ML-r²SCAN predicts that the Y3AlSi5ON10 (11-1) surface (space group P2) (from the bulk band edges) has a valence band maximum below the vacuum level of 5.29 eV.

ML-r2SCAN+rVV10 predicts that the PdZrF8 (230) surface (space group Pmn2_1) (from the bulk band edges) has a valence band maximum below the vacuum level of 10.04 eV.

ML-r2SCAN+rVV10 gives the (201) surface of Sc4In2Se9 (space group Pnma) (from the bulk band edges) a valence band maximum below the vacuum level of 5.94 eV.

ML-r²SCAN predicts that the Cu2CdSiSe3S (310) surface (space group Cm) (from the bulk band edges) has a valence band maximum below the vacuum level of 5.26 eV.

ML-HSE gives the (21-31) surface of Ba7Zr(BO3)6 (space group R-3) (from the bulk band edges) a valence band maximum below the vacuum level of 6.13 eV.

ML-r2SCAN+U gives the GdV2O5 (100) surface (space group Pbam) (from the bulk band edges) a valence band maximum below the vacuum level of 4.34 eV.

ML-r²SCAN predicts that the Ta2NbO6 (110) surface (space group C2/m) (from the bulk band edges) has a valence band maximum below the vacuum level of 3.93 eV.

ML-r²SCAN gives the Be2Ge2As3P (100) surface (space group C2) (from the bulk band edges) a valence band maximum below the vacuum level of 5.36 eV.

ML-r2SCAN+rVV10 predicts that the (100) surface of Tl2TeSe4 (space group C2/m) (from the bulk band edges) has a valence band maximum below the vacuum level of 4.56 eV.

ML-r²SCAN gives the (11-20) surface of MgCaSe2 (space group P3m1) (from the bulk band edges) a valence band maximum below the vacuum level of 5.62 eV.

ML-r2SCAN+U predicts that the manganese(II) arsenate (10-1) surface (space group P2_1/c) (from the bulk band edges) has a valence band maximum below the vacuum level of 6.65 eV.

ML-HSE predicts that the Fe(OH)Cl (111) surface (space group P4bm) (from the bulk band edges) has a valence band maximum below the vacuum level of 6.13 eV.

ML-r2SCAN+U predicts that the SrAg2MnV2O8 (0001) surface (space group P-3) (from the bulk band edges) has a valence band maximum below the vacuum level of 4.88 eV.

ML-r2SCAN+rVV10 gives the (101) surface of La2YbS4 (space group I-42d) (from the bulk band edges) a valence band maximum below the vacuum level of 3.45 eV.

ML-HSE predicts that the (111) surface of MnSiP5 (space group P1) (from the bulk band edges) has a valence band maximum below the vacuum level of 5.56 eV.

ML-r²SCAN predicts that the bismuth dioxide (111) surface (space group C2/c) (from the bulk band edges) has a valence band maximum below the vacuum level of 7.04 eV.

ML-r2SCAN+rVV10 predicts that the PtSnSe (100) surface (space group P2_13) (from the bulk band edges) has a valence band maximum below the vacuum level of 5.25 eV.

ML-r²SCAN gives the (001) surface of Sr3Cu2O5 (space group Immm) (from the bulk band edges) a valence band maximum below the vacuum level of 2.90 eV.

ML-r²SCAN gives the SrMg2N2 (02-21) surface (space group P-3m1) (from the bulk band edges) a valence band maximum below the vacuum level of 2.91 eV.

ML-r²SCAN gives the (001) surface of MgClF (space group P4/nmm) (from the bulk band edges) a valence band maximum below the vacuum level of 8.53 eV.

ML-r2SCAN+U+rVV10 gives the FeF2·2H2O (100) surface (space group C2/m) (from the bulk band edges) a valence band maximum below the vacuum level of 4.62 eV.

ML-r²SCAN gives the (10-1) surface of EuGd2BeO5 (space group P21/c) (from the bulk band edges) a valence band maximum below the vacuum level of 2.22 eV.

ML-r²SCAN gives the La3UO6Cl3 (11-20) surface (space group P6_3/m) (from the bulk band edges) a valence band maximum below the vacuum level of 6.69 eV.

ML-r²SCAN gives the CaSi2O5 (100) surface (space group Pbam) (from the bulk band edges) a valence band maximum below the vacuum level of 7.04 eV.